Formula; Symmetry; Case; Method; Remark; Result
a-Zn–Ga–In–O (30.4 at.% Zn, 13.4 at.% Ga, 2.3 at.% In and 53.9 at.% O); -; -; ML-r2SCAN+rVV10; a learned potential made the glass; Young's modulus 94 GPa
rhombohedral AgAsO3; R-3c, No. 167; (10-11) surface; ML-r2SCAN meta-GGA; -; surface energy 0.55 J/m2
monoclinic CsSrFe3O6 (cesium strontium iron oxide); P21, No. 4; -; ML-r2SCAN+U; -; hole mass 11.0 m_e
P-3m1 Ta2C(0001)/F-43m ZnS(110); -; -; ML-r2SCAN+rVV10 with HSE06 band edges; this method failed a lab check; electron barrier 0.69 eV
Zr5Sn3O; P63/mcm; (0001) surface; ML-DFT (PBEsol); -; work function 3.36 eV
Sb2MoH3NO10; C2/m; -; ML-HSE06 hybrid DFT; -; electronic permittivity 3.37
rhombohedral ordered Mg0.5Cd0.5Se; R-3m, No. 166; neutral vacant selenium site (Va(Se)), Se-rich; ML-r2SCAN+rVV10; -; formation energy 2.88 eV
triclinic Al2Ca2BO5; P1, No. 1; -; ML-r2SCAN, with HSE06's ε∞; -; static dielectric constant 10.2